- Ti3SiC (Pm-3m), (100) surface: ML-BEEF-vdW, on RPBE's structures BEEF-vdW adsorption energy of OOH 2.05 eV
- ReCdBaCl5O (P-1): ML-r²SCAN+rVV10 K_0 30.7 GPa
- (11-1)-oriented BiLaO4 surface (C2/c): ML-r²SCAN+rVV10 surface energy σ 1.07 J/m2
- a-Ge–Sb–Te–Se (33 at.% Ge, 11 at.% Sb, 22 at.% Te and 34 at.% Se): an ML model of a learned potential ρ 5.02 g cm⁻³
- a-Ge–Si–As–Se (14 at.% Ge, 7 at.% Si, 11 at.% As and 68 at.% Se): ML-r²SCAN+D3 (remark: a learned potential made the glass) formation energy E_f -0.16 eV atom⁻¹
- monolayer Sb2Te3 supported on Fe(100): ML-r²SCAN+rVV10 work of adhesion W_adh for rigid separation 2.72 J/m2
- (001)-oriented AgNi8 surface (I4/mmm): ML-r²SCAN r²SCAN adsorption energy of H -0.49 eV
- GaMn6Ge (P-6m2): ML-r²SCAN predicted band-gap energy 0.00 eV
- a-ScYOx (Sc:Y = 60:40): ML-r²SCAN with HSE06's shift (remark: a learned potential made the glass; this method failed a lab check) predicted E_g (Tauc) 5.39 eV
- cubic RuAl(111) contact on sillenite-type Bi12GeO20(110): ML-r²SCAN+rVV10 with HSE06 band edges (remark: this method failed a lab check) n-type SBH 1.24 eV
- a-Al-Si-Sc-O-N (cation ratio Al:Si:Sc = 53:39:8, N/(N+O) = 0.27): an ML model of a learned potential ρ 2.88 g cm⁻³
- film of Sn(100) on rutile-type IrO2(101): ML-r²SCAN+rVV10 (remark: this method failed a lab check) reversible work per unit area to separate the interface into two free surfaces 1.98 J/m2